Rough figures, taken from calculations and perturbed at random

Crystal, Symmetry, Case, Functional, Remark, Result
HfO2, Pca21, C on O's site next to Ti on Hf's site, approximate HSE, the host may rearrange around C_O–Ti_Hf(+4); the host may rearrange around C_O(+4), binding energy (positive if they attract) (C_O(+4) + Ti_Hf(0) → C_O–Ti_Hf(+4)) 0.75 eV
wurtzite BeO, "P6₃mc, hexagonal", lithium dopant on a beryllium site neighboring a beryllium-site vacancy, approximate HSE, Li_Be–v_Be can rearrange into a lower defect, transition level above valence band (-1/-2) 2.18 eV
HfZrO4, Pc, "La on Zr's site next to Si on Hf's site, an ordered alloy", approximate HSE, -, binding energy (positive if they attract) (La_Zr(-1) + Si_Hf(0) → La_Zr–Si_Hf(-1)) 0.92 eV
c-Si, -, tin-vacancy complex, approximate HSE, -, binding energy (positive if they attract) (between neutral defects) 1.11 eV